Approximate values from a learned model for materials that may not exist:

ML-r²SCAN predicts that LaLuTe3 in P4/mmm, no. 123 has a plasma frequency of 1.53 eV.
ML-r²SCAN gives ZrMnAl2 in Cmcm, no. 63 a plasma frequency of 3.13 eV.
ML-r2SCAN+rVV10 predicts that GeFe4Te8 in F-43m, no. 216 has a plasma frequency of 1.78 eV.
ML-r²SCAN predicts that Y2TiPd3Pt6 in P-3 has a plasma frequency of 2.96 eV.
ML-r²SCAN predicts that BaNi2Al9 in P6/mmm has a plasma frequency of 3.98 eV.
ML-r²SCAN predicts that ScFe6Ni6Ir15Ru9 in P6/mmm, no. 191 has a plasma frequency of 2.73 eV.
ML-r²SCAN predicts that LaMnSiBi in P4/nmm has a plasma frequency of 2.48 eV.
ML-r²SCAN predicts that BaY2Ag3 in P-3m1 has a plasma frequency of 3.45 eV.
ML-r²SCAN gives W2OsRuAs2 in C2/m a plasma frequency of 2.48 eV.
ML-r²SCAN gives Hf10ZrRu6RhN6 in Cmmm a plasma frequency of 3.42 eV.
ML-r²SCAN predicts that LaPd2B2 in I4/mmm, no. 139 has a plasma frequency of 4.89 eV.
ML-r²SCAN gives Sc4V2Ge3C3 in C2/c, no. 15 a plasma frequency of 2.47 eV.
ML-r²SCAN gives CuLa2 in C2/c, no. 15 a plasma frequency of 2.90 eV.
ML-r2SCAN+rVV10 predicts that BaNiSi in P4/nmm has a plasma frequency of 3.42 eV.
ML-r²SCAN gives HfPd4Au2Ga in P4/mmm, no. 123 a plasma frequency of 4.36 eV.
ML-r²SCAN gives Tb3Os in P2_1/m, no. 11 a plasma frequency of 2.19 eV.
ML-r²SCAN gives Sc2Ru3Pd in P6_3/mmc, no. 194 a plasma frequency of 3.65 eV.
ML-r²SCAN predicts that Hf6FeGa2 in P-62m, no. 189 has a plasma frequency of 3.36 eV.
ML-r²SCAN gives Y5Ir2Mg4 in Pbam, no. 55 a plasma frequency of 2.56 eV.
ML-r²SCAN predicts that Pa3Ni3Pt4Rh4 in Cm, no. 8 has a plasma frequency of 2.64 eV.
ML-r²SCAN predicts that BaPd2Cd2 in I4/mmm has a plasma frequency of 4.46 eV.
ML-r²SCAN predicts that Sr3Sc2VNi4Rh in Cm, no. 8 has a plasma frequency of 2.03 eV.
ML-r²SCAN predicts that YSrPd2Al4 in Amm2 has a plasma frequency of 4.06 eV.
ML-r²SCAN gives MnPd3Ga2 in P4/mmm, no. 123 a plasma frequency of 5.34 eV.